Formula & Space group & Case & Functional & Result \\
\hline
Ti5C4H & C2/m & (20-1) surface & ML-BEEF-vdW, on RPBE's structures & N adsorption energy (BEEF-vdW) -0.93 eV \\
(010)-oriented IrNi$_3$Si$_2$ surface & Pmn2$_1$ & - & ML-DFT (r2SCAN) & energy of adsorption of NH$_3$ (r²SCAN meta-GGA) -1.16 eV \\
Sr4SiAs4 & P42/nmc & (210) surface & an ML model of the study of adsorption in HSE06 (starting from r²SCAN's structures) & HSE06 adsorption energy of CO -0.54 eV \\
(001)-oriented Mg$_3$N$_5$S surface & C2/m & - & ML-RPBE & DFT-RPBE OH adsorption energy 0.01 eV \\
(11-20)-oriented La$_{15}$S$_4$N$_6$ surface & R3 & - & ML-DFT (r2SCAN) & r2SCAN-calculated hydrogen adsorption energy ΔE_H -1.10 eV \\
(310)-oriented ZrCo$_3$Si$_2$ surface & C2/m & - & an ML model of the study of adsorption in HSE06+D4 (starting from r²SCAN's structures) & HSE06-D4 adsorption energy of OH -1.55 eV \\
(010)-oriented Co$_4$B$_3$Se$_5$ surface & Pca2$_1$ & - & ML-RPBE & DFT-RPBE OH adsorption energy 0.68 eV \\
(241)-oriented Ba$_2$Ac$_4$SiGeSe$_4$ surface & Cmm2 & - & ML-DFT (r2SCAN) & r2SCAN-calculated hydrogen adsorption energy ΔE_H -0.32 eV \\
TmPd₃Ge₂ & #12 & (113̄) slab & ML-RPBE & E$_{ads}$(H) from RPBE -0.26 eV \\
Ti6CS2 & P-31m & (0001) surface & ML-RPBE & E$_{ads}$(O) from RPBE -3.11 eV \\
(010)-oriented PtCuS$_2$ surface & Pmna & - & ML-RPBE & E$_{ads}$(H) from RPBE -0.11 eV \\
(10-10)-oriented LiRh$_2$O$_6$ surface & P321 & - & ML-RPBE & E$_{ads}$(H) from RPBE -1.41 eV \\
(110)-oriented Ga$_2$GeTe surface & I-42d & - & ML-RPBE & E$_{ads}$(H) from RPBE 0.26 eV \\
(100)-oriented Sc$_5$Te$_6$S$_2$ surface & P4$_3$32 & - & an ML model of the study of adsorption in HSE06+D4 (starting from r²SCAN's structures) & H adsorption energy (HSE06+D4) 0.02 eV \\
(010)-oriented CsBa$_4$Si$_5$ surface & Cmcm & - & ML-RPBE & E$_{ads}$(H) from RPBE -0.18 eV \\
CoPt3 & I4/mmm & (112) surface & an ML model of the study of adsorption in HSE06+D4 (starting from r²SCAN's structures) & Cl adsorption energy (HSE06+D4) -0.89 eV \\
(001)-oriented ZrFe$_2$Ge$_2$ surface & I4/mmm & - & ML-RPBE & DFT-RPBE CO adsorption energy -1.04 eV \\
Ru3PdGe2 & Cmmm & (010) surface & an ML model of the study of adsorption in HSE06 (starting from r²SCAN's structures) & E$_{ad}$ of H using HSE06 -0.49 eV \\
(001)-oriented Ni$_2$CoRh$_4$Sb surface & Pmmn & - & ML-DFT (r2SCAN) & energy of adsorption of H$_2$O (r²SCAN meta-GGA) -0.33 eV \\
(10-13)-oriented Pt$_3$CuAl$_4$ surface & P6/mmm & - & an ML model of the study of adsorption in HSE06+D4 (starting from r²SCAN's structures) & H adsorption energy (HSE06+D4) -0.52 eV \\
(001)-oriented Ni$_7$Pt$_4$Te surface & P4/mmm & - & ML-DFT (r2SCAN) & r2SCAN-calculated fluorine adsorption energy ΔE_F 0.88 eV \\
(118)-oriented Y$_5$AsTe$_4$ surface & I4/mmm & - & ML-DFT (r2SCAN) & energy of adsorption of CO (r²SCAN meta-GGA) -1.05 eV \\
(31-1)-oriented InGeSi surface & P2/m & - & an ML model of the study of adsorption in HSE06 (starting from r²SCAN's structures) & HSE06 adsorption energy of CH$_3$ 0.15 eV \\
(10-10)-oriented SmSnSb surface & P6$_3$mc & - & ML-RPBE & E$_{ads}$(N) from RPBE 0.21 eV \\